Surrogate-model predictions

## monoclinic Ga2O3, Nb_Ga-Ge_Ga associate
estimated HSE06 hybrid DFT results
pair binding energy (Ge_Ga^• + Nb_Ga^• ⇌ (Ge_Ga-Nb_Ga)^••, positive means attraction): -0.31 eV